Within ML-r2SCAN+rVV10, NiMnSe4 in P2/m is found to have a Drude plasma energy ħΩ_p of 2.73 eV.